Properties predicted by machine learning for real and hypothetical materials (not first-principles results):

[ML-r2SCAN] Rh5 Sb4 Sr2 (space group Fmmm, no. 69): absorptive part ε2 of the complex permittivity for 633 nm light = 13.8
[ML-r2SCAN] Al3 Ge8 Pt8 Ru12 Sc9 (space group C2/m, no. 12): absorptive part ε2 of the complex permittivity for 633 nm light = 20.9